Surrogate-model predictions

Within surrogate HSE06, interstitial Fe beside the O vacancy in monoclinic ZrO2 (space group P21/c) (remark: shallow levels aren't counted) is found to have a +2/+1 level below the conduction band minimum of 1.63 eV. Within ML-predicted HSE06, substitutional C on the Al sublattice next to F substituting for As in zinc-blende AlAs (remark: shallow levels aren't counted) is found to have an energy of the +1/0 transition below the conduction band bottom of 0.83 eV. Substitutional Cu on the Hf site adjacent to Na substituting for Hf in HfSiO4 (space group I41/amd) was studied in ML-HSE06 (remark: shallow levels aren't counted), where its transition level below conduction band (-2/-3) equals 5.14 eV. Within ML-estimated HSE06, Al in place of one Zr atom next to a vacant Hf site in Hf0.5Zr0.5O2 in hafnia's polar orthorhombic form, with Hf and Zr in alternate (001) planes (remark: shallow levels aren't counted) is found to have a CBM-referenced depth of ε(-1/-3) of 3.69 eV. The Ag_Ti-V_O pair in anatase TiO2 was studied in ML-estimated HSE06 (remark: shallow levels aren't counted), where its +1/-1 transition level relative to the CBM (downward) equals 2.16 eV. Within surrogate HSE06, substitutional indium neighboring a vanadium interstitial defect in diamond cubic Si (space group Fd-3m) (remark: shallow levels aren't counted) is found to have a transition level below conduction band (+1/0) of 0.29 eV. Within estimated HSE06, substitutional S on the O sublattice paired with interstitial F in alpha-quartz SiO2 (space group P3221) (remark: shallow levels aren't counted) is found to have a +1/0 transition level relative to the CBM (downward) of 4.98 eV. Within surrogate HSE06, one Nb atom in place of a host Ga atom with a single Na interstitial as its nearest neighbour in β-Ga2O3 (remark: shallow levels aren't counted) is found to have a CBM-referenced depth of ε(+3/+2) of 1.73 eV.